Q: What does ML-DFT-r2SCAN give for Li3ErV2O8 (P-3m1) (remark: 4f levels left out)?
A: The dE_g/dP is 4 meV/GPa.

Task: estimate the ML-DFT-r2SCAN result for CaTi2TeO8 (Cmmm).
Answer: dE_g/dP 26 meV/GPa

Task: estimate the ML-r²SCAN+U result for KNiVO4 (R32).
Answer: dE_g/dP -12 meV/GPa

Task: estimate the ML-DFT-r2SCAN result for K2Sb4O11 (C2/m).
Answer: dE_g/dP 81 meV/GPa

Q: What does ML-r²SCAN+rVV10 give for OS (P212121)?
A: The dE_g/dP is -129 meV/GPa.

Task: estimate the ML-DFT-r2SCAN result for Tl6Bi9As5O35 (P-1).
Answer: dE_g/dP 26 meV/GPa

Q: What does ML-r²SCAN+rVV10 give for Ba2SiSe4 (Ama2)?
A: The dE_g/dP is -29 meV/GPa.

Q: What does ML-DFT-r2SCAN give for Li3O2(NbO3) (P21/c)?
A: The dE_g/dP is -2 meV/GPa.

Task: estimate the ML-DFT-r2SCAN result for CaSr3Ge2 (Pmc21).
Answer: dE_g/dP -33 meV/GPa

Q: What does ML-DFT-r2SCAN give for barium metaniobate (C2/m)?
A: The dE_g/dP is -1 meV/GPa.

Task: estimate the ML-DFT-r2SCAN result for Ag3VSe4 (P-43m).
Answer: dE_g/dP 33 meV/GPa

Q: What does ML-r²SCAN+rVV10 give for CuScTe2 (I-42d)?
A: The dE_g/dP is -29 meV/GPa.